Calculated results with some random noise added

approximate HSE06 run on alpha-Al2O3 (R-3c), C on O's site next to F on O's site finished: energy of the +1/0 transition above the valence band top = 2.57 eV
approximate HSE06 run on beta-Ga2O3, S on the O site paired with an O atom at an interstitial site finished: binding energy (positive if they attract) (between neutral defects) = 1.59 eV
approximate HSE06 run on h-BN (P63/mmc), Al in place of one B atom next to Si on the B site finished: E_B (neutral) = 0.16 eV
approximate HSE06 run on GaAs (F-43m), Si_Ga + V_Ga complex with charge -2, zinc-blende finished: migration barrier (in all three dimensions) = 2.16 eV
approximate HSE06 run on diamond cubic Si (Fd-3m), complex of one Ga atom in place of a host Si atom and the Cu_i defect at nearest-neighbour separation finished: complex binding energy with E_F at the valence band's top = 0.64 eV
approximate HSE06 run on α-quartz SiO2, nearest-neighbor pair of interstitial F and Zr at a Si site (remark: Zr_Si–F_i can rearrange into a lower defect) finished: ε(0/-1) above the valence band maximum = 2.12 eV
approximate HSE06 run on zinc-blende CdTe, first-neighbour pair formed by an empty Cd lattice site and Na on the Cd sublattice finished: E_C − ε(0/-1) = 1.87 eV
approximate HSE06 run on 2H-WSe2, one Ta atom in place of a host W atom adjacent to the V_W defect (remark: Ta_W–v_W(-3) may not be converged) finished: pair binding energy at total charge -3 = -0.13 eV
approximate HSE06 run on crystalline InGaZnO4, with Ga and Zn ordered in rows, vacancy of Zn next to interstitial H (remark: the host may rearrange around v_Zn(0)) finished: neutral binding energy = 3.76 eV
approximate HSE06 run on Hf0.5Zr0.5O2 in hafnia's polar orthorhombic form, with Hf and Zr in alternate (001) planes, lanthanum in place of one hafnium atom paired with substitutional lanthanum on the zirconium sublattice finished: binding energy (positive if they attract) (between neutral defects) = 0.52 eV
approximate r2SCAN run on ZnSe (F-43m), Zr on interstitial sites [+1], zinc-blende, unpaired electrons: 3 (remark: The search reached its limit of time before it had tried every likely hop, so a lower path is likelier than usual; If the spin changes on the way, to 1 unpaired electrons, the barrier in r2SCAN could be as low as 0.78 eV) finished: migration energy (in all three dimensions) = 1.44 eV
approximate HSE06 run on monoclinic ZrO2, complex of calcium substituting for zirconium and strontium substituting for zirconium (remark: the host may rearrange around Ca_Zr–Sr_Zr(-2)) finished: -2/-4 charge-state transition energy above the VBM = 1.92 eV
approximate HSE06 run on monoclinic HfO2 (P21/c), Sc_Hf-F_i pair (remark: Sc_Hf–F_i(0) can rearrange into a lower defect; the host may rearrange around Sc_Hf–F_i(0); the host may rearrange around Sc_Hf–F_i(-1); Sc_Hf–F_i can rearrange into a lower defect) finished: 0/-1 thermodynamic level (from VBM) = 1.56 eV
approximate HSE06 run on quartz-type GeO2, first-neighbour pair formed by a single N atom replacing O and the Y-on-Ge substitution (remark: N_O–Y_Ge can rearrange into a lower defect) finished: thermodynamic charge transition level (-1/-2) from the valence band = 3.84 eV
approximate HSE06 run on wurtzite GaN, As on the N site paired with C substituting for N finished: binding energy (positive if they attract) (between neutral defects) = 0.63 eV
approximate HSE06 run on diamond-cubic Ge (Fd-3m), complex of B in place of one Ge atom and N substituting for Ge finished: binding energy in the neutral charge state = 0.26 eV